{"formula": "Mn2CaO6", "sg": "P-31m", "xc": "ML-r²SCAN+U", "θ_D [K]": 477}
{"formula": "LaMoN3", "sg": "Pmc21", "case": "at 300 K", "xc": "ML-r²SCAN", "median phonon lifetime (heat-carrying modes) [ps]": 6.6}
{"formula": "Si6O5(PO4)5", "sg": "P1", "xc": "ML-r²SCAN", "cohesion energy [eV/atom]": 5.82}
{"formula": "RbCaIrCl6", "sg": "P312", "xc": "ML-r²SCAN+rVV10", "c-axis electron effective mass [m₀]": 8.2}
{"formula": "NaLi3TeS", "sg": "C2/m", "xc": "ML-r²SCAN", "predicted minimum direct band gap [eV]": 3.08}
{"formula": "BiV2S4", "sg": "R-3m", "xc": "ML-r²SCAN", "ε_2 at 3 eV excluding the intraband (Drude) term": 8.9}
{"formula": "SrTiN2", "sg": "P4/nmm, no. 129", "case": "Zn-on-Sr substitution, growth conditions most conducive to defect formation", "xc": "ML-r²SCAN with HSE06 band edges", "remark": "further charges may be stable", "formation energy in the +2 charge state with the Fermi level at the valence band maximum [eV]": 2.48}
{"formula": "Mg12Co23CuSb18As", "sg": "Amm2", "xc": "ML-r²SCAN", "ratio of absorption cross-section to particle volume for a small sphere suspended in water at wavelengths of 400 to 700 nm [μm²/μm³]": 15.0}
{"formula": "YSi4Mg2", "sg": "I4/mmm, no. 139", "case": "neutral Y vacancy", "xc": "ML-r²SCAN", "vacancy-induced Δμ_tot [Bohr magnetons]": 0.000}
{"formula": "Lu3Hf3Ag4", "sg": "Immm", "xc": "ML-r²SCAN", "density of states at the Fermi level [per eV per atom]": 0.75}
{"formula": "Ca4GaAu3O10", "sg": "R-3, no. 148", "xc": "ML-r²SCAN", "predicted direct-gap volume deformation potential a_V [eV]": -1.50}
{"formula": "Ba6Li4Si2Ge3", "sg": "P4/nmm, no. 129", "xc": "ML-r²SCAN", "elastic modulus [GPa]": 39.8}
{"formula": "ZrRuAgGa", "sg": "I-4m2", "xc": "ML-r²SCAN", "minimum principal-axis bare plasma energy ħω_p,min [eV]": 1.77}
{"formula": "Nb3O3B", "sg": "Pmm2, no. 25", "xc": "ML-r²SCAN", "Debye-averaged speed of sound [km/s]": 4.77}
{"formula": "MnRh4SiIn2", "sg": "P4/mmm, no. 123", "xc": "ML-r²SCAN", "Poisson's ratio ν": 0.318}
{"formula": "PdTiO3", "sg": "Pnma, no. 62", "xc": "ML-r²SCAN", "density ρ [g/cm^3]": 6.23}
{"formula": "Sr6CaHf(BiO3)6", "sg": "R-3, no. 148", "xc": "ML-HSE06", "optical refractive index": 2.09}
{"formula": "CsBiNb2O7", "sg": "P4/mmm, no. 123", "xc": "ML-r²SCAN shifted to the HSE06 gap", "α_dir(589 nm) [per μm]": 0.0}
{"formula": "Ti2PdN", "sg": "R3m, no. 160", "xc": "ML-r²SCAN", "ε_2 at 5 eV excluding the intraband (Drude) term": 9.5}
{"formula": "Ba5Ca5Cu4O16", "sg": "C2/m, no. 12", "xc": "ML-r²SCAN", "α_e [Å³ per formula unit]": 58.3}
{"formula": "film of cubic ZnSe(100) on cubic Cs2SnCl6(111)", "xc": "ML-r²SCAN+rVV10", "interface dipole potential step ΔV [eV]": 1.17}
{"formula": "LiMn2GePd12", "sg": "Immm", "xc": "ML-r²SCAN", "ε_2 at 1.25 eV excluding the intraband (Drude) term": 32.1}
{"formula": "SbSe2", "sg": "P1, no. 1", "xc": "ML-r²SCAN+rVV10 shifted to the HSE06 gap", "predicted absorption onset energy minus bandgap [eV]": 0.175}
{"formula": "C12H13SiO6", "sg": "P-1, no. 2", "xc": "ML-r²SCAN+SOC", "E_g (r2SCAN+SOC) [eV]": 2.89}